Ag2Cd2Mg2S6TeTi(001) surface (#85), from the bulk band edges / ML-r2SCAN+rVV10 / ionization potential: 5.91 eV
AmB3NiO7(221) surface (#67), from the bulk band edges / ML-r2SCAN+U / ionization potential: 6.11 eV
Mo2O11Pb3Se(10-2) surface (#2), from the bulk band edges / ML-HSE06 / ionization potential: 7.02 eV
elpasolite Cs2F6LuNa(111) surface, from the bulk band edges / ML-HSE06 / ionization potential: 7.48 eV